Predictions of a model fitted to DFT for possibly hypothetical materials (not simulated directly):

When BaSrMgF6 in P-31c is calculated with ML-r2SCAN meta-GGA, the modulus of rigidity (G) is 19.3 GPa.
When Ca2HfO6Te in P21/c, No. 14 is calculated with ML-r2SCAN meta-GGA, the modulus of rigidity (G) is 77 GPa.